These calculated values have been blurred a little, so none is exact.

We consider a vacancy of O next to interstitial H in bixbyite In2O3 (Ia-3) (remark: the atom fills the vacancy), for which the approximate r2SCAN (3+/+) thermodynamic transition level above the valence band edge is 0.96 eV.
Based on approximate PBE0, the (0/2-) thermodynamic transition level above the valence band edge for a pair made of an O self-interstitial and an O self-interstitial in hafnium oxide (HfO2) (Pca21) is estimated at 2.47 eV.
For reference, the approximate r2SCAN (+/0) thermodynamic transition level above the valence band edge for a pair made of a Be substitutional on Ga and a Fe substitutional on Ga in β-gallium oxide is 0.30 eV.
The table lists the approximate r2SCAN (+/0) thermodynamic transition level above the valence band edge for a pair made of a Mg substitutional on In and an In-site vacancy in cubic indium oxide (remark: the host may rearrange around Mg_In–v_In(+1)) as about 0.47 eV.
In this work, the (-/2-) thermodynamic transition level above the valence band edge for a pair made of a Hf substitutional on Al and the H interstitial in theta-alumina at the approximate r2SCAN level is 6.20 eV.
The predicted (0/-) thermodynamic transition level above the valence band edge for a pair made of a B substitutional on Si and a B substitutional on Si in 4H-silicon carbide, using approximate r2SCAN, is 0.77 eV.
The table lists the approximate r2SCAN (0/-) thermodynamic transition level above the valence band edge for a pair made of a B substitutional on Si and a vanadium substitutional on Si in 4H-silicon carbide as about 1.14 eV.
The approximate PBE0 number for the (5+/2+) thermodynamic transition level above the valence band edge of a pair made of a N substitutional on O and a Si substitutional on Ga in β-gallium oxide (remark: N_O–Si_Ga(+5) is lower with its parts further apart; N_O–Si_Ga(+5) has rearranged away from the named sites; the host may rearrange around N_O–Si_Ga(+5); N_O–Si_Ga(+5) may not be converged) is 1.60 eV.
According to approximate HSE06, the (2+/+) thermodynamic transition level above the valence band edge for a pair made of an As substitutional on Si and a Cl substitutional on C in 4H-silicon carbide equals 2.69 eV.
Our approximate PBE0 estimate of the (0/2-) thermodynamic transition level above the valence band edge for interstitial H next to interstitial H in wurtzite AlN (P63mc) is 4.4 eV.
Approximate HSE06 | a pair made of a Ti-site vacancy and the H interstitial in rutile titanium dioxide (P42/mnm) (remark: sensitive to the host's soft mode; the host may rearrange around v_Ti–H_i(+1)) | (+/3-) thermodynamic transition level above the valence band edge | about 1.00 eV
Method: approximate r2SCAN; property: (0/-) thermodynamic transition level above the valence band edge; structure: a pair made of a Ga substitutional on In and a N substitutional on O in bixbyite indium oxide; value: about 1.5 eV.
Turning to a pair made of an O substitutional on P and the H interstitial in cubic indium phosphide (F-43m) (remark: O_P–H_i(0) has rearranged away from the named sites), the approximate r2SCAN (2+/0) thermodynamic transition level above the valence band edge amounts to about 0.56 eV.
